Predictions of a model fitted to DFT.

crystal; space group; system; method; remark; result
SrCa(CO3)2; Pmc21; Cl on O's site; ML-r2SCAN with HSE06 band edges; further charges may be stable; (+1/0) defect level above the top of the valence band 3.67 eV
rhombohedral I3MoO3F3; R3; -; ML-r²SCAN; -; static relative permittivity 13.8
In0.3125Ga0.6875As0.4375P0.5625/In0.1875Al0.0625Ga0.75As on InP0.5625Sb0.4375(001); -; -; ML-HSE06 with spin–orbit coupling; this method failed a lab check; CBO (In0.1875Al0.0625Ga0.75As relative to In0.3125Ga0.6875As0.4375P0.5625) -0.10 eV
1L SnSe2 contacted by Cu (111); -; -; ML-r2SCAN+rVV10 with HSE06 band edges; this method failed a lab check; Φ_Bn 0.02 eV
CuC2N3; Cmcm; neutral C vacancy, C-rich; ML-r²SCAN; -; E_form 1.39 eV
hexagonal Te2Se; P63mc; Sr_Se; ML-HSE; further charges may be stable; (+1/0) defect level above the top of the valence band 0.55 eV
amorphous P2O5 on Si; -; -; ML-r2SCAN with hybrid band edges; "a learned potential made the glass; this method failed a lab check"; CBO (P2O5 relative to Si) 3.93 eV
PbHfO3/La0.5Bi0.5GaO3 on K0.5Ag0.5TaO3(001); -; -; an ML model of a dielectric-dependent hybrid with spin–orbit coupling; this method failed a lab check; VBO (PbHfO3 relative to La0.5Bi0.5GaO3) 0.19 eV
P63/mmc Hf(10-10) on P4/mmm BaNb4O6(100); -; -; ML-r2SCAN+rVV10; this method failed a lab check; separation work 3.51 J/m2
InGaAs (In fraction 0.6875)–InGaAs (In fraction 0.625) heterointerface on InP(001); -; -; ML-HSE06 with spin–orbit coupling; this method failed a lab check; VBO (In0.6875Ga0.3125As relative to In0.625Ga0.375As) 0.02 eV
a-B14.7P13.7Si5O66.5; -; -; ML-r2SCAN with HSE06's shift; "a learned potential made the glass; this method failed a lab check"; estimated optical band gap E_g from the Tauc plot 7.67 eV
R-3m PtCoO2(01-12) on Fm-3m Rb2Te(110), fit 3; -; -; ML-r2SCAN+rVV10 with HSE06 band edges; this method failed a lab check; Φ_Bn 1.18 eV
monoclinic BaLa3Mn4O10; Cc; -; ML-PBEsol+U; without LO-TO splitting; highest Γ-point phonon frequency 587 cm-1
1L PdS2 contacted by TaN (100); -; -; ML-r2SCAN+rVV10 with HSE06 band edges; this method failed a lab check; Φ_Bn 0.97 eV
monoclinic Sc4Te4Sb; C2/m; V_Sb^0, antimony chemical potential at its upper limit; ML-r2SCAN+rVV10; -; E_form 3.44 eV
HfC/AlN (0001) metal-semiconductor junction; -; -; ML-r2SCAN with HSE06 band edges; this method failed a lab check; Φ_Bn 3.22 eV
F-43m AlP(110) on Fm-3m Xe(100); -; -; ML-r2SCAN+rVV10 with HSE06 band edges; -; VBO (AlP relative to Xe) 1.96 eV
Zn3FeSn3Mo2O12; P-1; -; ML-r2SCAN+U and PBEsol+U; -; static relative permittivity 20.0
tetragonal LiTl5Ag4Se10; I-4; V_Ag^0, silver chemical potential at its upper limit; ML-r2SCAN+rVV10; -; E_form 0.93 eV
cubic Te4InSe3; P-43m; -; ML-r2SCAN+rVV10; -; orientation-averaged linear expansion coefficient α(300 K) 17.7 ppm/K
Ag2ZrS3; C2/m; Sr on Ag's site; ML-r2SCAN+rVV10 with HSE06 band edges; further charges may be stable; (+1/0) defect level above the top of the valence band 1.69 eV
CuAlGeS4; I-4; Cr on Cu's site; ML-r2SCAN with HSE06 band edges; further charges may be stable; (+1/0) defect level above the top of the valence band 1.46 eV
cubic HfIrCuIn; F-43m; -; ML-r²SCAN; -; formation enthalpy -0.48 eV/atom
hexagonal CaPtO3; P63mc; -; ML-r²SCAN; -; hole effective mass 2.79 m_e
a-FeCoP (atomic ratio Fe:Co:P = 63:11:26); -; -; ML-r²SCAN; "a learned potential made the glass; the modulus is about 15% above a fully relaxed glass's"; elastic modulus (E) 153 GPa
NpNb6As5Se3S4; P1; -; ML-OFR2; -; estimated E_g 0.00 eV
amorphous Hf48Mn36Zr16 oxide; -; -; ML-r2SCAN+rVV10; a learned potential made the glass; density (d) 6.81 g/cm³
orthorhombic CuTiO3; Imm2; (010) facet, from the bulk band edges; ML-HSE; -; ionization potential 7.61 eV
monolayer MoTe2 on HfN(100); -; -; ML-r2SCAN+rVV10; -; work of separation without relaxation 1.43 J/m2
triclinic NdMoO4Br; P-1; (101) facet; ML-r²SCAN; 4f levels left out; ionization potential 7.40 eV
InAsSb (Sb fraction 0.125)–In0.5Al0.5As0.9375Sb0.0625 heterointerface on GaSb(001); -; -; ML-HSE06 with spin–orbit coupling; this method failed a lab check; CBO (In0.5Al0.5As0.9375Sb0.0625 relative to InAs0.875Sb0.125) 0.58 eV
a-Al–Ta–O–N (27.3 at.% Al, 13.5 at.% Ta, 28.4 at.% O and 30.8 at.% N); -; -; ML-r2SCAN with HSE06's shift; "a learned potential made the glass; this method failed a lab check"; estimated optical band gap E_g from the Tauc plot 3.59 eV